Q: What does ML-DFT (r2SCAN) give for Au10 Bi1 Ga2 [P-1, No. 2]?
A: The Im ε_inter at ħω = 5 eV is 5.22.